{"formula": "CuZnInS₃", "sg": "C222₁, #20", "case": "(001) surface plane", "xc": "ML-r2SCAN", "ionization energy [eV]": 5.16}
{"formula": "PdNi", "sg": "Pnma, #62", "case": "(100) surface plane", "xc": "ML-r2SCAN", "surface formation energy [J m-2]": 1.80}
{"formula": "NbNiSi", "sg": "P6̄2m, #189", "case": "one niobium and one nickel atom with their lattice sites swapped, charge: 0", "xc": "ML-r2SCAN", "close anti-site pair energy [eV]": 2.19}
{"formula": "a-SiO₂/a-HfO₂ interface with RaO_x interlayer (Ra dose 10.9×10¹⁴ cm⁻²)", "xc": "ML-r2SCAN", "remark": "a learned potential made the glass; this method failed a lab check; the HfO2 is largely crystalline", "ΔVT [V]": -1.120}
{"formula": "In₀.₃₁₂₅Ga₀.₆₈₇₅As₀.₁₂₅Sb₀.₈₇₅/InAs heterojunction on InAs(001)", "xc": "ML-HSE06+SOC", "remark": "this method failed a lab check", "VBO (first layer − the second layer) [eV]": 0.64}
{"formula": "amorphous Sb33Y20S47", "xc": "ML-r2SCAN+rVV10", "remark": "a learned potential made the glass", "material density [g/cm3]": 4.66}
{"formula": "Y₄Pt₃Au", "sg": "Pmm2, #25", "xc": "ML-r2SCAN", "plasma frequency [eV]": 4.24}
{"formula": "ScZn₂Cr₄Bi₃O₂₀", "sg": "P2₁, #4", "xc": "ML-HSE06", "predicted energy band gap [eV]": 3.32}